Q: What does ML-r²SCAN+rVV10 with HSE06 band edges give for the interface between Ta(110) and MgO(001) (rock salt structure)?
A: The Schottky barrier to the conduction band is 2.67 eV.

Task: estimate the ML-r²SCAN+U result for KBr(SO4)2 (space group P2/c, No. 13).
Answer: estimated bandgap 3.19 eV